Machine-learning estimates for real and hypothetical materials

Calculations on Pd(111) on a CaTiO3(100) (orthorhombic perovskite structure) substrate with ML-r2SCAN+rVV10 (remark: this method failed a lab check) yield a work of separation of 1.09 J m⁻².